Calculated results with some random noise added

formula; case; theory; transition level above valence band (-1/-3) [eV]
monoclinic hafnia; Ca–Cu defect pair (Ca_Hf–Cu_i); approximate HSE06; 5